ML-DFT (r2SCAN) predicts that Sr2Cu5Y in I4/mmm has an absorption of a small sphere in water (700 to 1350 nm) of 6.33 μm²/μm³.

ML-DFT (r2SCAN) predicts that Ca2Pt4TeAs3 in P-4m2 has an absorption of a small sphere in water (700 to 1350 nm) of 7.02 μm²/μm³.

ML-DFT (r2SCAN) gives Mg4Pt7Ge6 in Immm an absorption of a small sphere in water (700 to 1350 nm) of 4.94 μm²/μm³.

ML-DFT (r2SCAN) predicts that Sr3AlCu in Pm-3m has an absorption of a small sphere in water (700 to 1350 nm) of 7.66 μm²/μm³.

ML-DFT (r2SCAN) predicts that Co9Cu2Ir10Rh3 in Immm has an absorption of a small sphere in water (700 to 1350 nm) of 2.36 μm²/μm³.

ML-DFT (r2SCAN) predicts that LaMgInSi2 in I-4m2 has an absorption of a small sphere in water (700 to 1350 nm) of 5.13 μm²/μm³.

ML-DFT (r2SCAN) predicts that Mg2IrPtCu2Au2 in P-4m2 has an absorption of a small sphere in water (700 to 1350 nm) of 4.46 μm²/μm³.

ML-DFT (r2SCAN) predicts that Ca2Pd4P3 in I-4m2 has an absorption of a small sphere in water (700 to 1350 nm) of 7.22 μm²/μm³.